Estimates, from a fitted model

# ML-estimated enthalpy of formation [eV per atom]; ML-estimated Debye temperature Θ_D [K]; ML-estimated thermal conductivity κ [W/(m K)]; ML-estimated Youngs modulus [GPa]
AsPd: -0.40, 240, 19.2, 100
Ca5O14Y6: -3.64, 493, 2.90, 160
FeRu3 intermetallic: 0.04, 494, 47.6, 400
HZnN: -0.26, 400, 10.7, 80
Cu3Sb2: -0.05, 266, 30.5, 90
TiNi2 intermetallic: -0.37, 440, 14.5, 220
Al2PtTc intermetallic: -0.81, 422, 55, 260
Na10Ga3BF22: -3.05, 370, 1.64, 51